Estimated by a model fitted to DFT

We ran ML-predicted r²SCAN+rVV10 on Na(100) (Im-3m) grown on PtGe2(110) (Pnnm) and found that its ideal work of separation (W_sep) is 1.32 J/m². We ran ML-predicted r²SCAN+rVV10 on PdCoO2(01-15) (R-3m) grown on HoRh(110) (Pm-3m) and found that its ideal work of separation (W_sep) is 3.41 J/m². We ran ML-predicted r²SCAN+rVV10 on AuI(001) (P42/ncm) grown on SrZn2P2(0001) (P-3m1) and found that its ideal work of separation (W_sep) is 0.28 J/m². When SiTe2(0001) (P-3m1) grown on Co2MnSi(111) (Fm-3m) is calculated with ML-predicted r²SCAN+rVV10, the ideal work of separation (W_sep) is 3.11 J/m². When Pnma Cr3C2(100) on Im-3m Li(100) is calculated with ML-predicted r²SCAN+rVV10, the ideal work of separation (W_sep) is 2.45 J/m². We ran ML-predicted r²SCAN+rVV10 on NiAl(110)/fluorite-structured SrF2(111) (remark: this method failed a lab check: a work of adhesion's change between two substrates) and found that its separation work is 0.52 J/m². We ran ML-predicted r²SCAN+rVV10 on Pd3S(111) (Cmcm) grown on ScPt(110) (Pm-3m) and found that its ideal work of separation (W_sep) is 3.2 J/m². We ran ML-predicted r²SCAN+rVV10 on Ir3Si(001) (I4/mcm) grown on ZnS(110) (F-43m) (remark: this method failed a lab check: work of separation) and found that its ideal work of separation (W_sep) is 1.8 J/m².